Task: estimate the ML-r²SCAN with HSE06 band edges result for a TiCu/4H-SiC (0001) Schottky contact (remark: this method failed a lab check).
Answer: n-type Schottky barrier height 1.22 eV

Q: What does ML-r²SCAN+rVV10 give for an orthorhombic FeAs$_{2}$ (101)/orthorhombic BiF$_{3}$ (010) stack (remark: this method failed a lab check)?
A: The ideal work of separation (W$_{sep}$) is 0.66 J/m².

Q: What does ML-r²SCAN give for HfFe2Pd6 (Fmmm)?
A: The formation energy is -0.40 eV atom⁻¹.

Q: What does ML-r²SCAN give for MgScGe (Pnma)?
A: The unscreened plasma frequency is 2.72 eV.

Q: What does ML-r²SCAN+rVV10 give for a CoAl (110) coating on SrO (001) (remark: this method failed a lab check)?
A: The separation work is 0.88 J/m².

Q: What does ML-r²SCAN give for Zr$_{2}$K$_{4}$TeSe$_{6}$ (Pm)?
A: The high-frequency dielectric constant ε$_{∞}$ (r2SCAN) is 6.06.

Q: What does an ML model of a dielectric-dependent hybrid + spin-orbit coupling give for the interface of NaTa$_{0.5}$Sb$_{0.5}$O$_{3}$ with Sr$_{0.5}$Pb$_{0.5}$Hf$_{0.5}$Ti$_{0.5}$O$_{3}$, pseudomorphic on LSAT(001) (remark: this method failed a lab check)?
A: The valence band offset of NaTa$_{0.5}$Sb$_{0.5}$O$_{3}$ with respect to Sr$_{0.5}$Pb$_{0.5}$Hf$_{0.5}$Ti$_{0.5}$O$_{3}$ is -1.81 eV.

Task: estimate the ML-r²SCAN+rVV10 result for Nb$_{6}$Rb$_{3}$SBr$_{17}$ (P4/nmm).
Answer: formation energy -1.36 eV atom⁻¹

Task: estimate the ML-r²SCAN result for SnSc$_{8}$S$_{4}$(110) (I4/m).
Answer: workfunction 3.11 eV

Task: estimate the ML-r²SCAN with HSE06's shift result for amorphous La85Ba15 oxynitride with 55% N (remark: a learned potential made the glass; this method failed a lab check).
Answer: estimated E$_{g}$ (Tauc) 2.51 eV

Q: What does ML-r²SCAN+U give for Fe$_{6}$Mo$_{2}$CaSr$_{7}$O$_{24}$ (Amm2)?
A: The formation energy is -2.44 eV atom⁻¹.

Task: estimate the ML-r²SCAN+rVV10 result for SnCd$_{2}$Ca$_{2}$GeS$_{8}$(100) (P$\bar{1}$).
Answer: E$_{surf}$ 0.49 J/m²

Task: estimate the ML-r²SCAN result for Ba5NiAg (C2/c).
Answer: estimated bandgap 0.00 eV

Task: estimate the ML-HSE06 result for CsSbI$_{4}$ (C2/c).
Answer: estimated bandgap 2.68 eV

Task: estimate the ML-r²SCAN+rVV10 with HSE06 band edges result for the hexagonal BN (0001)/tetragonal Sr$_{4}$P$_{2}$O (001) heterointerface.
Answer: valence band offset of BN with respect to Sr$_{4}$P$_{2}$O -3.24 eV

Q: What does ML-r²SCAN give for a neutral In vacancy in MoIn7 (P-6m2) (In-rich)?
A: The formation energy is 0.46 eV.

Task: estimate the ML-r²SCAN result for amorphous Hf52Al26Si13La9 oxide (remark: a learned potential made the glass).
Answer: low-frequency dielectric constant 14.7

Task: estimate the ML-r²SCAN result for a-Hf$_{19.8}$Y$_{10.5}$La$_{5.8}$O$_{64}$ (remark: a learned potential made the glass).
Answer: low-frequency dielectric constant 20.2

Q: What does ML-r²SCAN on a learned potential's paths give for Ta diffusion via vacancies in TaLiTe$_{3}$O$_{12}$ (P1) (ion charge: 1, path: the easiest)?
A: The migration energy barrier is 3.03 eV.

Task: estimate the ML-r²SCAN+rVV10 result for C$_{14}$H$_{12}$CoP$_{4}$O$_{5}$ (C2/m).
Answer: average electron effective mass 10.6 mₑ

Q: What does ML-PBEsol give for WVSr$_{2}$O$_{6}$ (P4/mmm)?
A: The room-temperature resistivity is 26.3 μΩ·cm.

Task: estimate the ML-r²SCAN+rVV10 with HSE06 band edges result for cubic ScSb (100) on top of orthorhombic AlTaO$_{4}$ (010) (remark: this method failed a lab check).
Answer: n-type Schottky barrier height 0.70 eV

Task: estimate the ML-r²SCAN result for HfTa2C (Cmmm).
Answer: formation energy -0.48 eV atom⁻¹

Q: What does ML-r²SCAN give for Zr2Ti8Ga4AsIr10 (Cm)?
A: The unscreened plasma frequency is 1.84 eV.

Task: estimate the ML-RPBE result for the (01-18) surface of Ti11B24As (R-3m).
Answer: E$_{ads}$(H) from RPBE -0.81 eV

Task: estimate the ML-r²SCAN+rVV10 result for a-Mg$_{31}$Ti$_{12.7}$O$_{56.3}$ (remark: a learned potential made the glass).
Answer: formation energy -3.07 eV atom⁻¹

Task: estimate the ML-r²SCAN result for $\mathrm{Vac_{Hf}}^{0}$ in SnPtHf (F$\bar{4}$3m) (Hf-rich conditions).
Answer: formation energy 4.94 eV

Q: What does ML-r²SCAN give for a-Ta$_{17.2}$B$_{15.9}$O$_{66.9}$ (remark: a learned potential made the glass)?
A: The low-frequency dielectric constant is 11.1.

Task: estimate the ML-r²SCAN result for Sc3TiNi4 (P4/mmm).
Answer: formation energy -0.42 eV atom⁻¹

Task: estimate the ML-r²SCAN result for MgZn2As2 (P-3m1).
Answer: static dielectric constant ε$_{0}$ 28.6

Q: What does ML-r²SCAN, from the Fermi surface give for Ga$_{3}$Ni$_{4}$Li (C2)?
A: The mean plasma frequency is 4.48 eV.

Q: What does ML-r²SCAN+rVV10 give for a V (110) coating on CoSi$_{2}$ (110) (remark: this method failed a lab check)?
A: The separation work is 4.91 J/m².